- amorphous Zr–Bi–Nb–O (22.4 at.% Zr, 6 at.% Bi, 5 at.% Nb and 66.5 at.% O): ML-r2SCAN (remark: a learned potential made the glass) zero-frequency dielectric constant 25
- monoclinic SrBF4Br (space group P2/c): ML-r2SCAN formation energy from the elements -3.3 eV/atom
- rhombohedral Hf-Ni-Pd compound HfNi2Pd (space group R-3m): ML-r2SCAN shear modulus 83 GPa
- rhombohedral calcium titanium selenide CaTiSe2 (space group R-3m): ML-r2SCAN and r2SCAN+rVV10 high-frequency dielectric constant 9